Surrogate-model predictions

ML-predicted r²SCAN+rVV10 gives cubic PbS(110) on a cubic C(110) substrate a work of separation of 1.5 J/m².
ML-predicted r²SCAN+rVV10 predicts that I4/mcm CuAl2(110) on Pm-3m Pd3Sn(111) has a work of separation of 3.1 J/m².
ML-predicted r²SCAN+rVV10 gives rhombohedral Bi(01-12) on a cubic ZrMo2(111) substrate a work of separation of 3 J/m².
ML-predicted r²SCAN+rVV10 predicts that Fm-3m TiC(100) on P-4m2 InGaP2(001) [zincblende (100)] (remark: this method failed a lab check: work of separation) has a work of separation of 1.2 J/m².
ML-predicted r²SCAN+rVV10 predicts that trigonal BaMg2As2(0001) on a TiO2(100) [P42/mnm] substrate has a work of separation of 0.7 J/m².
ML-predicted r²SCAN+rVV10 predicts that P-3m1 Nd2O2S(0001) on R-3m RbTmO2(10-14) has a work of separation of 1 J/m².
ML-predicted r²SCAN+rVV10 gives monoclinic MoO2(10-1) on a tetragonal FePd(101) substrate a work of separation of 1.7 J/m².
ML-predicted r²SCAN+rVV10 gives cubic NdB6(111) on a cubic CoGa(110) substrate a work of separation of 2.2 J/m².
ML-predicted r²SCAN+rVV10 predicts that Fm-3m Rh2P(110) on Fm-3m Li2S(110) (remark: this method failed a lab check: work of separation) has a work of separation of 1.6 J/m².
ML-predicted r²SCAN+rVV10 predicts that CoAl(110) on HfO2(100) (polar orthorhombic hafnia structure) (remark: this method failed a lab check: a work of adhesion's change between two substrates) has a work of separation of 1.5 J/m².
ML-predicted r²SCAN+rVV10 gives Ru(0001) on a V2O5(001) substrate (remark: this method failed a lab check: a work of adhesion's change between two substrates) a work of separation of 1.2 J/m².
ML-predicted r²SCAN+rVV10 gives Mg(0001) on a NiSi2(111) substrate (remark: this method has passed no lab check, and failed one on pairs that react) a work of separation of 1.7 J/m².